ML-r²SCAN+rVV10 with HSE06 band edges predicts that the Ag(110)–1L-GeSe interface (remark: this method failed a lab check) has a barrier height ΦBn of 0.74 eV.
ML-DFT (r2SCAN) predicts that a (0001) slab of BaInGa3P6 (barium indium gallium phosphide) in R3 (from the bulk band edges) has an ionisation energy of 3.82 eV.
an ML model of a dielectric-dependent hybrid + spin-orbit coupling predicts that the interface of β-Ga0.75Al1.25O3 with β-Ga1.5Al0.5O3 (substrate: β-Al1.25In0.5Ga0.25O3(010)) (remark: this method failed a lab check) has a valence band step from β-Al0.5Ga1.5O3 to β-Al1.25Ga0.75O3 of -0.16 eV.
ML-r²SCAN+rVV10 with HSE06 band edges predicts that Y3Al5O12(110) (Ia-3d) deposited on SrF2(110) (Fm-3m) has a valence band step from SrF2 to Y3Al5O12 of 2.83 eV.
ML-DFT (r2SCAN) gives intermetallic MnPtGa4 in P4/mmm a K0 of 99 GPa.
ML-DFT (r2SCAN) predicts that intermetallic Ca2PdCu in Amm2 has a rigidity modulus of 23.0 GPa.
ML-DFT (r2SCAN) gives Ba2CaSi2O6 in Cmmm a mh of 0.99 mₑ.
ML-hybrid DFT (HSE06) gives CuPd2F6 (copper palladium fluoride) in P42/mnm an electronic contribution to the dielectric constant of 3.04.
ML-r²SCAN+rVV10 predicts that a-Si34.7Nb2.3B1.1O32.2N29.7 (remark: a learned potential made the glass) has a formation energy relative to the pure elements of -1.93 eV per atom.
ML-DFT (r2SCAN) predicts that Cd3Si on an amorphous ZrO2 substrate, interfacial oxygen 2 nm⁻² (remark: a learned potential made the glass) has a rigid work of separation of 2.07 J/m2.
ML-r²SCAN+rVV10 predicts that a-Si34.6Al2.2O44.2N18.9 (remark: a learned potential made the glass) has a formation energy relative to the pure elements of -2.30 eV per atom.
ML-PBEsol+U, on the structure from r²SCAN+U gives RbFe(SeO3)2 in R-3 an electronic contribution to the dielectric constant of 3.96.
ML-r²SCAN+rVV10 gives amorphous Al65Co35 oxide (remark: a learned potential made the glass) a formation energy relative to the pure elements of -2.77 eV per atom.
ML-r²SCAN+D4 predicts that PaS5 (protactinium sulfide) in Cmcm has a predicted energy gap of 0.00 eV.
ML-hybrid DFT (HSE06) gives CdSnRuWO6 in P21 a predicted energy gap of 1.73 eV.
ML-DFT (r2SCAN) predicts that Ta3Mo4C2 (tantalum molybdenum carbide) in I4/mmm has a rigidity modulus of 145 GPa.